# Estimates from a network trained on simulations for possibly hypothetical materials

We ran ML-r2SCAN on Al2Fe3Ti in P4/mmm, tetragonal and found that its absorption of a small sphere in water (700 to 1350 nm) is 5.06 μm²/μm³.
We ran ML-r2SCAN on LaZr8 in I4/mmm and found that its Poisson ratio is 0.338.
When ZnPd2Mg8 in Cm, monoclinic is calculated with ML-r2SCAN, the interband ε2 (1 eV) is 37.6.
When KLi2Se3H3 in P2_1/m, monoclinic is calculated with ML-r2SCAN + SOC, the valence spin splitting is 0.00 meV.
We ran ML-r2SCAN+rVV10 on C2/m CuAl(001) on P-6m2 WC(10-11) and found that its contact potential is 0.11 eV.
When a Si atom occupying a Sn lattice site in Sn2Ba3Sb4 in C2/c, monoclinic is calculated with ML-HSE06 (remark: further charges may be stable), the transition level below conduction band (0/-1) is 0.01 eV.
When Y2In2PtWSe8 in P63mc is calculated with ML-r2SCAN, the states at Fermi level is 0.135 per eV per atom.
When a Br atom occupying a S lattice site in Au2SrS2 in I4_1/amd, tetragonal is calculated with ML-r2SCAN+rVV10 with HSE06 band edges (remark: further charges may be stable), the transition level below conduction band (0/-1) is 0.80 eV.